Machine-learning estimates, not calculations

According to ML-r2SCAN, Cr on interstitial sites in charge state +3 in Si (diamond-cubic) has a migration barrier of 1.29 eV.
At the ML-HSE06 level, the first-neighbour pair formed by the K interstitial and a single Mg atom replacing In in bixbyite In2O3 shows a binding energy (positive if they attract) (Mg_In(-1) + K_i(+1) → Mg_In–K_i(0)) of 0.69 eV.
According to ML-estimated HSE06, a C_i interstitial next to a Co interstitial in zinc-blende GaP (F-43m) has a binding energy (positive if they attract) (C_i(-2) + Co_i(+1) → C_i–Co_i(-1)) of 1.88 eV.
According to ML-HSE06, a vacancy on the Zn site beside Sc substituting for Zn in wurtzite ZnO (remark: shallow levels aren't counted) has a transition level above valence band (0/-1) of 0.69 eV.
At the surrogate HSE06 level, a nearest-neighbor pair of a nitrogen interstitial and iron in place of one zirconium atom in monoclinic ZrO2 (remark: shallow levels aren't counted) shows a 0/-1 level relative to the VBM of 2.73 eV.
According to surrogate HSE06, Re on In's site next to interstitial Mn in CuAu-I ordered InGaAs2 (an ordered alloy) has a charge-conserving binding energy for Re_In(+1) + Mn_i(0) → Re_In–Mn_i(+1) of 0.65 eV.
At the estimated HSE06 level, the Y_Ga-Li_i pair in ZB GaAs shows a binding energy (positive if they attract) (Fermi level at the conduction band's bottom) of 0.1 eV.
According to surrogate HSE06, a nearest-neighbor pair of an extra, interstitial Be atom and a B atom occupying a Ge site in diamond-cubic Ge has a Fermi-level-dependent binding energy at the valence band's top of 0.78 eV.
According to ML-estimated HSE06, Si on Hf's site next to interstitial Na in monoclinic HfO2 has a binding energy, neutral complex from neutral partners of 1.87 eV.
At the ML-HSE06 level, Sn in place of one Si atom next to Sn replacing a Si atom in α-quartz SiO2 shows a neutral complex dissociation energy of -0.15 eV.
According to surrogate r2SCAN, Ta interstitial with charge +3 in SrTiO3 (I4/mcm) (tetragonal) has a migration energy of 2.39 eV.
According to estimated HSE06, substitutional Ca on the Al sublattice paired with La in place of one Al atom in θ-Al2O3 has a binding energy (positive if they attract) (between neutral defects) of 0.47 eV.